Rough figures, taken from calculations and perturbed at random.

The approximate HSE06 value of the binding energy (positive if they attract) (between neutral defects) for the Sn–Zn complex (Sn(Ga)–Zn(Ga)) in beta-Ga2O3 is about 4.15 eV.
If you need the binding energy (positive if they attract) (between neutral defects) for Sb on Si's site next to a vacancy of Ge in zinc-blende SiGe (F-43m, an ordered alloy) (remark: Sb_Si–v_Ge(0) can rearrange into a lower defect; Sb_Si–v_Ge can rearrange into a lower defect; v_Ge(0) can rearrange into a lower defect), approximate HSE06 gives 1.7 eV.
The binding energy (positive if they attract) (between neutral defects) that approximate HSE06 assigns to the F–Ge complex (F(O)–Ge(Al)) in α-Al2O3 is 4.24 eV.
System: the C–F complex (C(N)–F(N)) in hexagonal GaN; functional: approximate HSE06; binding energy (positive if they attract) (between neutral defects): about 2.17 eV.
System: the Cl–Fe complex (Cl(O)–Fe(Ga)) in monoclinic Ga2O3; functional: approximate HSE06; binding energy (positive if they attract) (between neutral defects): about 1.32 eV.
This section concerns the Ge–Mg complex (Ge(Si)–Mg(Si)) in β-N4Si3, whose binding energy (positive if they attract) (between neutral defects) in approximate HSE06 is -0.18 eV.
Modelling the N–H complex (N(B)–H(i)) in hexagonal BN with approximate HSE06, one finds that the binding energy (positive if they attract) (between neutral defects) is about 2.5 eV.
With approximate HSE06, the binding energy (positive if they attract) (between neutral defects) for the As–As complex (As(Ge)–As(Ge)) in argutite (GeO2) is 0.85 eV.
Modelling the Ge–P complex (Ge(Si)–P(Si)) in 4H-CSi with approximate HSE06, one finds that the binding energy (positive if they attract) (between neutral defects) is 0.4 eV.
Note that the approximate HSE06 binding energy (positive if they attract) (between neutral defects) for the W–Zn complex (W(In)–Zn(In)) in bixbyite In2O3 (Ia-3) is about 3.52 eV.
Q: What is the approximate HSE06 binding energy (positive if they attract) (between neutral defects) for the F–vacancy complex (F(C)–V(C)) in 4H-CSi? A: about 2.23 eV.
When the Li–vacancy complex (Li(Ga)–V(N)) in wurtzite GaN is treated with approximate HSE06, the binding energy (positive if they attract) (between neutral defects) is about 4.4 eV.
What does approximate HSE06 give for the binding energy (positive if they attract) (between neutral defects) of the F–Hf complex (F(O)–Hf(Al)) in rhombohedral perovskite AlLaO3? -1.2 eV.
The approximate HSE06 prediction for the binding energy (positive if they attract) (between neutral defects) of the N–O complex (N(i)–O(i)) in diamond cubic Si (Fd-3m) is 1.60 eV.
